{"formula": "a-ZrHfOxNy (Zr:Hf = 62:38, O:N = 53:47)", "xc": "ML-r2SCAN with HSE06's shift", "remark": "a learned potential made the glass; this method failed a lab check", "estimated Tauc bandgap Eg [eV]": 3.08}